Surrogate-model predictions

Substitutional Al on the O site next to Fe occupying one Al site in sapphire (Al2O3) was studied in surrogate HSE06, where its fixed-charge binding energy (q = 0) equals 2.82 eV. Within ML-estimated HSE06, the La_Ga-H_i pair in zinc-blende GaP (F-43m) is found to have an energy released by the reaction La_Ga(0) + H_i(-1) → La_Ga–H_i(-1) of 0.32 eV. An extra Cu atom between lattice sites paired with Sb at a site normally held by Si at nearest-neighbour distance in diamond cubic Si (Fd-3m) was studied in estimated HSE06, where its binding energy (Fermi level at the conduction band's bottom) equals 0.25 eV. Within surrogate HSE06, Ti on In's site next to Zr on Zn's site in InGaZnO4 (P2/m) (an ordered alloy) is found to have a binding energy (positive if they attract) (Ti_In(+1) + Zr_Zn(+2) → Ti_In–Zr_Zn(+3)) of -0.37 eV. A nearest-neighbor pair of a Cl interstitial and substitutional Ga on the Zr sublattice in monoclinic ZrO2 (P21/c) was studied in ML-estimated HSE06, where its binding energy in the neutral charge state equals 2.66 eV. Within ML-estimated HSE06, the nearest-neighbour pair of Zn at a site normally held by Y and one K atom in an interstitial position in cubic Y2O3 (Ia-3) is found to have a binding energy in the neutral charge state of 5.35 eV. Within estimated HSE06, Cl on O's site next to Nb on Ge's site in rutile GeO2 is found to have a binding energy evaluated at the valence band's top of -0.45 eV. Within ML-estimated HSE06, a Ti atom occupying a C site beside Cl in place of one C atom in 4H-SiC is found to have a Fermi-level-dependent binding energy at the valence band's top of -0.79 eV. Ag on Ge's site next to interstitial Cu in Ge-I was studied in ML-predicted HSE06, where its charge-conserving binding energy for Ag_Ge(-1) + Cu_i(+1) → Ag_Ge–Cu_i(0) equals 0.69 eV. Within ML-HSE06, the first-neighbour pair formed by Na on the Sr sublattice and one As atom in place of a host O atom in tetragonal SrTiO3 (I4/mcm) is found to have a binding energy evaluated at the host's own trapped hole's level of 0.9 eV. A complex of the As vacancy and a Na_i interstitial in zinc-blende GaAs (F-43m) was studied in surrogate HSE06, where its Fermi-level-dependent binding energy at the valence band's top equals 0.14 eV. Within ML-estimated HSE06, substitutional Sn on the Zn sublattice beside Cd at a Zn site in zinc-blende ZnS is found to have a binding energy of the neutral pair of 0.19 eV.